A fitted model's guesses for real and hypothetical materials.

ML-PBEsol with spin–orbit coupling gives monoclinic strontium lithium cobalt germanide Sr9Li4Co3Ge9 (space group C2) a bulk resistivity at room temperature of 158 μΩ cm. ML-r2SCAN gives orthorhombic lithium scandium titanium germanide Li3Sc4Ti8Ge12 (space group Pnma) a bulk resistivity at room temperature of 110 μΩ cm. ML-r2SCAN predicts that orthorhombic NiP2S4Ti5 (space group Pmma) has a bulk resistivity at room temperature of 81 μΩ cm. ML-r2SCAN predicts that hexagonal intermetallic SrAuIn (space group P-62m) has a bulk resistivity at room temperature of 34.2 μΩ cm. ML-r2SCAN gives orthorhombic intermetallic Cd2In (space group Pnma) a bulk resistivity at room temperature of 14.0 μΩ cm. ML-r2SCAN gives Er4Mn3Ge6Ir7Pd27 (space group P-4m2) a bulk resistivity at room temperature of 47 μΩ cm. ML-r2SCAN gives DyCuAu (space group P-62m) a bulk resistivity at room temperature of 33.8 μΩ cm. ML-r2SCAN predicts that monoclinic Ag15PbPd3Te21 (space group C2/m) has a bulk resistivity at room temperature of 108 μΩ cm. ML-r2SCAN gives monoclinic B6Bi3C9Pd15Zr14 (space group Cm) a bulk resistivity at room temperature of 56 μΩ cm. ML-r2SCAN predicts that orthorhombic hafnium nitride Hf6N5 (space group Pmmm) has a bulk resistivity at room temperature of 43.6 μΩ cm. ML-r2SCAN gives orthorhombic Co2Cu3N8Ni3P8 (space group Imm2) a bulk resistivity at room temperature of 71 μΩ cm. ML-r2SCAN gives Al7Pt5 (space group C2/m) a bulk resistivity at room temperature of 13.3 μΩ cm. ML-r2SCAN predicts that trigonal intermetallic TiNb2 (space group P-3m1) has a bulk resistivity at room temperature of 57 μΩ cm. ML-r2SCAN predicts that trigonal Cu7Ge3Ni3Sr3Te6 (space group P3m1) has a bulk resistivity at room temperature of 50 μΩ cm. ML-r2SCAN predicts that monoclinic cobalt nickel tin sulfide CoNi2Sn2S2 (space group C2/m) has a bulk resistivity at room temperature of 42.0 μΩ cm. ML-r2SCAN predicts that orthorhombic B4MoNi2Ta2Tc (space group Pmm2) has a bulk resistivity at room temperature of 46.4 μΩ cm. ML-r2SCAN gives tetragonal Hf2Os8Sc4TaW (space group P4/mmm) a bulk resistivity at room temperature of 5.8 μΩ cm. ML-r2SCAN predicts that VW2 (space group Fd-3m) has a bulk resistivity at room temperature of 7.4 μΩ cm. ML-r2SCAN predicts that orthorhombic intermetallic ZrNi2Zn3 (space group Imm2) has a bulk resistivity at room temperature of 31.3 μΩ cm. ML-r2SCAN gives rhombohedral tantalum germanide Ta8Ge (space group R-3) a bulk resistivity at room temperature of 116 μΩ cm. ML-r2SCAN predicts that hexagonal intermetallic TmPt2Sn (space group P63/mmc) has a bulk resistivity at room temperature of 17.0 μΩ cm. ML-PBEsol predicts that rock-salt NPa has a bulk resistivity at room temperature of 10.5 μΩ cm. ML-PBEsol with spin–orbit coupling gives hexagonal intermetallic PrHgTl (space group P-62m) a bulk resistivity at room temperature of 76 μΩ cm. ML-PBEsol with spin–orbit coupling gives orthorhombic hafnium zirconium nitride HfZr2N (space group Cmc21) a bulk resistivity at room temperature of 64 μΩ cm. ML-r2SCAN predicts that hexagonal hafnium scandium manganese nitride HfScMn2N4 (space group P-62m) has a bulk resistivity at room temperature of 81 μΩ cm. ML-r2SCAN gives rhombohedral Au15Si2Sr2 (space group R-3m) a bulk resistivity at room temperature of 32.9 μΩ cm. ML-r2SCAN predicts that Zr3Cu2Pt4 (space group Cmmm) has a bulk resistivity at room temperature of 25.6 μΩ cm. ML-PBEsol with spin–orbit coupling gives orthorhombic intermetallic Sr3LaY2 (space group Cmcm) a bulk resistivity at room temperature of 124 μΩ cm. ML-PBEsol gives orthorhombic titanium iron silicide TiFeSi (space group Pnma) a bulk resistivity at room temperature of 71 μΩ cm. ML-r2SCAN predicts that Zr6Pb2C3H4 (space group R-3m) has a bulk resistivity at room temperature of 22.3 μΩ cm. ML-PBEsol with spin–orbit coupling gives Th10Cd5Co2Ir3 (space group R-3m) a bulk resistivity at room temperature of 83 μΩ cm. ML-r2SCAN gives Fe15Rh (space group Pm-3m) a bulk resistivity at room temperature of 11.4 μΩ cm.